Task: estimate the ML-r2SCAN+rVV10 result for NiCl3·6H2O in R-3c, #167.
Answer: mh* 7.0 m₀

Q: What does ML-r2SCAN0 give for ZrMo3O8 in P3m1, #156 (remark: without LO-TO splitting)?
A: The maximum zone-center phonon frequency (no LO-TO splitting) is 839 cm^-1.